Task: estimate the ML-r2SCAN with HSE06 band edges result for V on a SiGe (001) substrate (remark: this method failed a lab check).
Answer: electron barrier 0.7 eV

Q: What does ML-r2SCAN with HSE06 band edges give for NbPt2 on a SiGe (110) substrate (remark: this method failed a lab check)?
A: The electron barrier is 0.8 eV.